The numbers that follow are not calculations or measurements: all are machine-learned estimates of what the specified method would give. Some random noise has been added.

Here the interface segregation energy for the B_i defect placed at the TiB2-on-Si(111) interface (remark: an idealized interface) is given by ML-r2SCAN as -3.2 eV.
The predicted segregation energy (minimum dopant energy over interface sites minus its energy within the semiconductor) for the Be-on-Si substitution at the interface of Si(111) with an overlayer of Zr5Ge3 (remark: an idealized interface), using ML-r2SCAN, is -1.7 eV.
Note that the ML-r2SCAN bulk-to-interface segregation energy for an interface between amorphous B0.9Hf0.1O1.55 and Si(001) containing the B_Si substitutional defect (remark: an idealized interface; a learned potential made the glass) is -0.07 eV.
The ML-r2SCAN relaxed separation energy per unit area for Sn(100) deposited over 4.9 C atoms per square nanometre on β-gallia-type Ga2O3(100) (remark: not checked against measurements) is 0.3 J/m2.
Checked the ML-r2SCAN+rVV10 relaxed adhesion energy (work per area to split the interface, minimized over which surface keeps the impurity) for the CuZn(110)/rhombohedral MoB2-type MoB2(01-12) interface with H at a dose of 1.3e15 cm^-2 (remark: this method has passed no lab check, and failed one on pairs that react) and got 1.3 J/m2.
Modelling a film of Tl(0001) on β-gallia-type Ga2O3(100) with 2.1 H atoms per square nanometre at the interface (remark: this method failed a lab check: a work of adhesion's change between two substrates) with ML-r2SCAN+rVV10, one finds that the separation energy per unit area (after relaxation, impurity kept on the side that minimizes the energy) is 0.43 J/m2.
For a system consisting of Co(0001) deposited over 5.4 H atoms per square nanometre on YOF(0001) (rhombohedral oxyfluoride structure) (remark: this method failed a lab check: a work of adhesion's change between two substrates), the ML-r2SCAN+rVV10 interfacial work of separation is 0.5 J/m².
For the vacancy-dopant cluster BV in germanium after capturing interstitial Ag (remark: all defects neutral), the interstitial-to-cluster binding energy at the ML-HSE06 level of theory is 4.1 eV.
For a vacancy with one Se and two As on neighbouring lattice sites in germanium, the total complex binding energy (summed formation energies of the neutral constituents minus that of the neutral cluster) expected from ML-HSE06 is about 4.9 eV.
Here the work of separation for Pb(111) on B-ended aluminium diboride-type ZrB2(0001) with 2.6e14 S atoms per square centimetre between them (remark: this method has passed no lab check, and failed one on pairs that react) is given by ML-r2SCAN+rVV10 as 1.8 J/m².
In the case of a vacancy whose nearest neighbours include two Ge in silicon with Pd at an interstitial site attached, the interstitial trapping energy (energy before capture minus energy after, neutral charge states throughout) from ML-HSE06 is 3.5 eV.
